Rough figures, taken from calculations and perturbed at random.

Evaluating the association energy (positive means attraction) for n-type limit, E<sub>F</sub> = E<sub>c</sub> for a N<sub>O</sub>-Si<sub>Al</sub> pair in theta-Al<sub>2</sub>O<sub>3</sub> (C2/m) with approximate HSE06 gives 0.8 eV.
Going by approximate HSE06, the association energy (positive means attraction) for n-type limit, E<sub>F</sub> = E<sub>c</sub> for a C<sub>N</sub>-C<sub>N</sub> pair in wurtzite AlN (P6<sub>3</sub>mc) should be -0.52 eV.
The value we adopt for the approximate r2SCAN association energy (positive means attraction) for B<sub>Si</sub>′ + V<sub>Si</sub>′′′ -> (B<sub>Si</sub>–V<sub>Si</sub>)′′′′ of a B<sub>Si</sub>-V<sub>Si</sub> pair in 4H-SiC (P6<sub>3</sub>mc) (remark: B_Si–v_Si(-4) may not be converged; B_Si–v_Si can rearrange into a lower defect; v_Si can rearrange into a lower defect) is about -0.61 eV.
Within approximate HSE06, the association energy (positive means attraction) for C<sub>O</sub>′′ + Mg<sub>Hf</sub>′′ -> (C<sub>O</sub>–Mg<sub>Hf</sub>)′′′′ for a C<sub>O</sub>-Mg<sub>Hf</sub> pair in monoclinic HfO<sub>2</sub> (P2<sub>1</sub>/c) comes to -1.51 eV.
The approximate HSE06 result for the association energy (positive means attraction) for Be<sub>Al</sub>′ + V<sub>N</sub><sup>•</sup> -> (Be<sub>Al</sub>–V<sub>N</sub>)<sup>×</sup> of Be on Al's site next to a vacancy of N in wurtzite AlN (P63mc) is about 1.38 eV.
In the case of a La<sub>Al</sub>-O<sub>i</sub> pair in corundum (Al<sub>2</sub>O<sub>3</sub>), the association energy (positive means attraction) for La<sub>Al</sub><sup>•</sup> + O<sub>i</sub><sup>•</sup> -> (La<sub>Al</sub>–O<sub>i</sub>)<sup>••</sup> from approximate PBE0 is 0.6 eV.
For C on N's site next to Ge on Al's site in wurtzite AlN (P63mc), the approximate r2SCAN association energy (positive means attraction) for C<sub>N</sub>′ + Ge<sub>Al</sub><sup>•</sup> -> (C<sub>N</sub>–Ge<sub>Al</sub>)<sup>×</sup> is about 1.2 eV.
The approximate PBE0 functional places the association energy (positive means attraction) for Ge<sub>Si</sub><sup>×</sup> + F<sub>i</sub><sup>×</sup> -> (Ge<sub>Si</sub>–F<sub>i</sub>)<sup>×</sup> for Ge on Si's site next to interstitial F in alpha-quartz SiO2 (P3221) (remark: Ge_Si–F_i can rearrange into a lower defect; F_i can rearrange into a lower defect) at about -0.11 eV.
Approximate r2SCAN association energy (positive means attraction) for C<sub>Al</sub>′′′ + Cl<sub>O</sub>′ -> (C<sub>Al</sub>–Cl<sub>O</sub>)′′′′ for a C<sub>Al</sub>-Cl<sub>O</sub> pair in α-Al<sub>2</sub>O<sub>3</sub> (remark: C_Al–Cl_O(-4) can rearrange into a lower defect; C_Al–Cl_O(-4) has rearranged away from the named sites; C_Al–Cl_O(-4) may not be converged; C_Al–Cl_O can rearrange into a lower defect; the host may rearrange around C_Al(-3); the host may rearrange around Cl_O(-1)): about 5.56 eV.
In the case of a F<sub>O</sub>-Ti<sub>Hf</sub> pair in baddeleyite-type HfO<sub>2</sub>, the association energy (positive means attraction) for F<sub>O</sub><sup>•</sup> + Ti<sub>Hf</sub>′ -> (F<sub>O</sub>–Ti<sub>Hf</sub>)<sup>×</sup> from approximate PBE0 is 0.62 eV.
At the approximate HSE06 level, the association energy (positive means attraction) for C<sub>O</sub>′′ + Lu<sub>Hf</sub>′ -> (C<sub>O</sub>–Lu<sub>Hf</sub>)′′′ for a C<sub>O</sub>-Lu<sub>Hf</sub> pair in monoclinic HfO<sub>2</sub> (P2<sub>1</sub>/c) is about -0.8 eV.
The association energy (positive means attraction) for La<sub>Al</sub><sup>••</sup> + Si<sub>Al</sub><sup>•</sup> -> (La<sub>Al</sub>–Si<sub>Al</sub>)<sup>•••</sup> for La on Al's site next to Si on Al's site in alpha-Al2O3 (R-3c), according to approximate HSE06, is about -0.09 eV.
